## Y₃In₆S₂Cl₁₅O₄ (No. 62), temperature: 300 K
ML-r2SCAN meta-GGA results
isotopically pure lattice thermal conductivity: 0.8 W/(m K)

## KAuO (No. 63), temperature: 300 K
ML-r2SCAN+rVV10 results
isotopically pure lattice thermal conductivity: 2.6 W/(m K)

## CaCl₂ (No. 58), temperature: 300
ML-r2SCAN+rVV10 results
mean lattice thermal conductivity with one isotope of each element at 300 K by the Boltzmann equation in r2SCAN: 2.5 W/(m K)

## Sr₃YIrO₆ (No. 167), temperature: 300 K
ML-r2SCAN meta-GGA results
isotopically pure lattice thermal conductivity: 6 W/(m K)